ML-r2SCAN meta-GGA predicts that Sc4RhPd3 (space group P4/mmm) has a bare plasma frequency ω_pl of 5.75 eV.
ML-r2SCAN meta-GGA gives CdLu2O4 (space group Pnma) a CBM effective mass of 0.43 mₑ.
ML-r2SCAN meta-GGA gives Y15Al3Ag3Ru5 (space group P-6m2) a shear modulus G of 25.6 GPa.
ML-r2SCAN meta-GGA predicts that GaTa on amorphous Al2O3 (remark: a learned potential made the glass) has an unrelaxed work of separation of 0.91 J m-2.
ML-HSE06 hybrid DFT predicts that AgSnAs (space group C2) has a predicted E_gap of 0.00 eV.
ML-r2SCAN meta-GGA gives LiTa3Os4 (space group P4/mmm) a formation energy from the elements of -0.37 eV atom⁻¹.
ML-r2SCAN with HSE06's shift gives a-Ge0.34Te0.35Se0.31 (remark: a learned potential made the glass; this method failed a lab check) a predicted Tauc band gap of 0.79 eV.
ML-r2SCAN meta-GGA predicts that the Ti2AlC/Si(110) contact has an interface energy E_int of -0.36 J m-2.
ML-r2SCAN+rVV10 gives lithium bismuthide (Li3Bi) (space group Fm-3m) (remark: without LO-TO splitting) a top zone-centre optical mode of 338 cm^-1.
ML-r2SCAN meta-GGA gives a (210) slab of tin diselenide (SnSe2) (space group Fd-3m) a surface energy per unit area of 0.33 J m-2.
ML-r2SCAN+rVV10 with HSE06 band edges gives a PrCd(100) (Pm-3m)/BAs(110) (F-43m) Schottky contact (remark: this method failed a lab check; 4f levels left out) an n-type Schottky barrier height of 1.38 eV.
ML-r2SCAN meta-GGA gives Ba3Au2Fe2O5 (space group I213) (temperature: 300) an isotopically pure average lattice thermal conductivity at 300 K (r2SCAN, BTE) of 0.89 W/m-K.
ML-HSE06 hybrid DFT predicts that a vanadium substitutional on Sn in BaSnS3 (space group Pnma) (remark: further charges may be stable) has an ε(-/0) − E_v of 0.84 eV.
ML-r2SCAN+rVV10 gives the Tl(0001)–VB(101) interface (remark: this method failed a lab check) an ideal work of separation of 1.67 J m-2.
ML-r2SCAN+rVV10 with HSE06 band edges gives the Cu(001)–SnO2-terminated BaSnO3(001) interface an n-type Schottky barrier height of -0.05 eV.
ML-r2SCAN+rVV10 gives the Bi2O2Se(101) (I4/mmm)/Pt(111) (Fm-3m) interface (remark: this method failed a lab check) an ideal work of separation of 1.41 J m-2.